Surrogate-model predictions

surrogate HSE06 run on hexagonal La2O3, first-neighbour pair formed by the C-on-O substitution and the N interstitial finished: complex binding energy, C_O(+4) + N_i(+1) → C_O–N_i(+5) = 2.45 eV
surrogate HSE06 run on alpha-quartz SiO2, Ca on Si's site next to Fe on Si's site finished: binding energy (positive if they attract) (Ca_Si(0) + Fe_Si(0) → Ca_Si–Fe_Si(0)) = 1.66 eV
surrogate HSE06 run on beta-Si3N4, B on the Si site next to substitutional La on the Si sublattice finished: binding energy (positive if they attract) (B_Si(-1) + La_Si(0) → B_Si–La_Si(-1)) = 1.11 eV
ML-HSE06 run on 4H-CSi, complex formed by a vanadium interstitial and a nickel interstitial (remark: shallow levels aren't counted) finished: transition level above valence band (+1/0) = 2.19 eV
ML-estimated r2SCAN run on In2O3 (space group Ia-3), interstitial Ru atom [0], bixbyite finished: migration barrier = 1.73 eV
ML-HSE06 run on zinc-blende AlAs, Cl on the As sublattice paired with F occupying one As site at nearest-neighbour distance (remark: shallow levels aren't counted) finished: ε(+4/+2) referenced to the valence band edge = 0.18 eV
ML-estimated HSE06 run on wurtzite GaN, gallium atom at an interstitial site beside a molybdenum atom occupying a gallium site (remark: shallow levels aren't counted) finished: +2/+1 thermodynamic level (from VBM) = 2.09 eV
estimated HSE06 run on rock-salt MgO, As_O-F_O complex (remark: shallow levels aren't counted) finished: ε(+2/+1) above the valence band maximum = 1.83 eV
ML-estimated r2SCAN run on ZnTe (space group F-43m), Mg interstitial in the +2 charge state, zinc-blende finished: migration energy = 0.85 eV
surrogate HSE06 run on In0.5Ga0.5As, with In and Ga in alternate (001) planes (the real alloy is mostly random), 1NN complex of substitutional Al on the In site with substitutional Mn on the In site finished: binding energy with the Fermi level at mid-gap = -0.02 eV
surrogate HSE06 run on diamond cubic Si, extra, interstitial chromium atom next to an extra, interstitial nitrogen atom (remark: shallow levels aren't counted) finished: ε(+1/0) − E_V = 0.42 eV
ML-HSE06 run on ZnS (space group F-43m), Ta migration by the interstitial mechanism, zinc-blende, charge +2 finished: migration energy = 1.27 eV
estimated HSE06 run on bulk 2H-WS2, N on S's site next to Sc on W's site finished: binding energy (positive if they attract) (N_S(-1) + Sc_W(-2) → N_S–Sc_W(-3)) = -0.83 eV
surrogate HSE06 run on β-Ga2O3 (space group C2/m), Ca on Ga's site next to La on Ga's site (remark: shallow levels aren't counted) finished: ε(+1/0) − E_V = 0.59 eV
ML-predicted HSE06 run on HfZrO4 (space group Pc), Zn-on-Zr substitution next to K at a site normally held by Hf, an ordered alloy finished: complex binding energy with E_F at the conduction band's bottom = -0.59 eV
ML-r2SCAN run on YF3 (space group Pnma), Sb in interstitial configuration, q = +5, orthorhombic finished: migration energy = 2.29 eV
ML-predicted HSE06 run on monoclinic HfO2, I_O-Zr_Hf pair finished: binding energy (positive if they attract) (I_O(+5) + Zr_Hf(0) → I_O–Zr_Hf(+5)) = 0.13 eV
estimated HSE06 run on wurtzite BeO, gallium in place of one beryllium atom next to substitutional strontium on the beryllium sublattice (remark: shallow levels aren't counted) finished: transition level above valence band (-1/-3) = 8.78 eV
ML-predicted HSE06 run on Si2N2O (space group Cmc21), Ti on the Si sublattice as a nearest neighbour of a single Cl atom replacing N (remark: shallow levels aren't counted) finished: -2/-4 thermodynamic level (from VBM) = 6.58 eV
ML-predicted HSE06 run on InGaZnO4 (space group P2/m), Si on Ga's site next to interstitial Na, an ordered alloy finished: pair binding energy at total charge +2 = -0.26 eV
ML-HSE06 run on quartz-type GeO2, Mg_Ge-N_O pair (remark: shallow levels aren't counted) finished: +2/+1 level, VBM-referenced = 1.75 eV
ML-estimated HSE06 run on zinc-blende ZnSe, 1NN complex of Sn on the Zn sublattice with Cl occupying one Se site finished: neutral complex dissociation energy = 0.66 eV
estimated HSE06 run on rutile SnO2, Ga on Sn's site next to Li on Sn's site finished: association energy for Ga_Sn(-1) + Li_Sn(-2) → Ga_Sn–Li_Sn(-3) = -0.23 eV
surrogate HSE06 run on zinc-blende CdTe, nearest-neighbour configuration of one In atom in place of a host Cd atom and Hf substituting for Cd finished: neutral complex dissociation energy = 0.09 eV
surrogate HSE06 run on zinc-blende InP (space group F-43m), In on P's site next to Li on In's site (remark: shallow levels aren't counted) finished: depth of the +1/0 level below the CBM = 0.98 eV
ML-estimated r2SCAN run on ZrO2, vacancy-mediated Al_Zr (V_Zr partner), q = -5, tetragonal finished: migration barrier = 2.63 eV
ML-HSE06 run on ZrSiO4, diffusing Sb interstitials carrying total charge +3, zircon-type finished: migration barrier = 1.04 eV
surrogate HSE06 run on cubic GaAs, boron substituting for gallium next to potassium in place of one gallium atom finished: binding energy of the neutral pair = 0.59 eV
ML-HSE06 run on Cu2O (space group Pn-3m), nearest-neighbor pair of an extra, interstitial chromium atom and a phosphorus atom occupying a copper site finished: binding energy for all-neutral constituents = -0.57 eV
ML-HSE06 run on α-Al2O3, Hf_Al substitutional defect directly beside interstitial Na finished: binding energy when E_F lies at the conduction band's bottom = 1.65 eV
ML-HSE06 run on wurtzite AlN (space group P63mc), As on N's site next to Fe on Al's site (remark: shallow levels aren't counted) finished: (0/-1) level measured from the valence band maximum = 3.42 eV
ML-predicted HSE06 run on HfSiO4 (space group I41/amd), B_Si-Re_Si pair (remark: shallow levels aren't counted) finished: ε(0/-1) above the valence band maximum = 4.64 eV